face-centered cubic Pd, Ba at infinite dilution by ML-DFT-r2SCAN => dissolution energy from the elemental solute 0.56 eV
amorphous Ti0.63Ag0.37 alloy by ML-r²SCAN with HSE06's shift (remark: a learned potential made the glass; this method failed a lab check) => estimated Tauc gap 2.48 eV